# Estimates from a network trained on simulations for possibly hypothetical materials (not first-principles results)

ML-r²SCAN+D4 predicts that SrCuIrO6 [C2] (remark: without LO-TO splitting) has a highest zone-center phonon of 746 cm⁻¹.
ML-r²SCAN+rVV10 predicts that Ba<sub>5</sub>SeS<sub>4</sub> [C2/m] (remark: without LO-TO splitting) has a highest zone-center phonon of 214 cm⁻¹.